Estimated by a model fitted to DFT

Crystal; Functional; Remark; Work of separation [J/m²]
Pnma Cr3C2(001)/Fm-3m NaH(100) junction; surrogate r²SCAN+rVV10; this method failed a lab check: work of separation; 0.88